formula & symmetry & method & reflectivity (450 nm) [%] \\
\hline
Th₂Sn & I4/mcm & ML-r2SCAN meta-GGA & 61.7 \\
MgNb₂Rh₉ & P4/mmm & ML-r2SCAN meta-GGA & 66.3 \\
SrPd₂ZnGa & I-4m2 & ML-r2SCAN meta-GGA & 52.0 \\
LaCa2Au6 & Immm & ML-r2SCAN meta-GGA & 45.1 \\
Ca₂₂Tl₆Bi₄Sb₃ & Immm & ML-r2SCAN meta-GGA & 42.7 \\
RhNb2Pd9 & P4/mmm & ML-r2SCAN meta-GGA & 63.7 \\
Pd₁₂Mn₃Bi & P4/mmm & ML-r2SCAN meta-GGA & 58.9 \\
ScMgNiAu & F-43m & ML-r2SCAN meta-GGA & 45.4 \\
DyPdSi2 & Pmc21 & ML-r2SCAN meta-GGA & 47.5 \\
Y₁₀Ti₄Ga₄As₂P₃ & I4/mcm & ML-r2SCAN meta-GGA & 41.6 \\
Tl₄Ag₆SeSF₅ & I-42m & ML-r2SCAN meta-GGA & 23.9 \\
LuRuSi₃ & I4mm & ML-r2SCAN meta-GGA & 52.8 \\
LaDy₂Sb₃ & P-3m1 & ML-r2SCAN+rVV10 & 38.5 \\
Mn7ZnGa5Co3 & R-3m & ML-r2SCAN meta-GGA & 45.9 \\
BaTaNiP & R3m & ML-r2SCAN+rVV10 & 41.5 \\
Mg₂Zr₃ & R-3m & ML-r2SCAN meta-GGA & 62.1 \\
La₄MgFe₅ & P4/mmm & ML-r2SCAN meta-GGA & 55.4 \\
Tl₃CeSb₂S₆ & C2/m & ML-r2SCAN+rVV10 & 42.1 \\
YZn3AgSn & P4332 & ML-r2SCAN meta-GGA & 62.7 \\
AuMn₂ & P6₃/mmc & ML-r2SCAN meta-GGA & 48.8 \\
CaNi₄Zn₈ & I4/mmm & ML-r2SCAN meta-GGA & 56.2 \\
Sr₃Cu₂Sn₃ & Cmcm & ML-r2SCAN meta-GGA & 46.6 \\
Ti₃Rh₄Y & P1 & ML-r2SCAN meta-GGA & 50.2 \\
SrLaRh2Au4 & I4/mmm & ML-r2SCAN meta-GGA & 49.3 \\
BaSrGa2Cu2Pt4 & P4mm & ML-r2SCAN meta-GGA & 48.2 \\
Ta₂NbRh & Ama2 & ML-r2SCAN meta-GGA & 65.7 \\
Y₂Co₅Rh₅ & Pmmm & ML-r2SCAN meta-GGA & 59.7 \\
CeCuIn & P-62m & ML-r2SCAN meta-GGA & 49.6 \\
TaCoNi₂ & P4/mmm & ML-r2SCAN meta-GGA & 63.0 \\
Cu₃Ni₁₂PbSe₁₂S₄ & P-4 & ML-r2SCAN meta-GGA & 40.8 \\
Ca₄FeP & P2/c & ML-r2SCAN meta-GGA & 35.1 \\
CdSn3S4 & Cmmm & ML-r2SCAN meta-GGA & 50.9 \\